Surrogate-model predictions

ML-r2SCAN run on SiC [P63mc], Mn(i) carrying total charge +3, 4H finished: migration barrier = 2.96 eV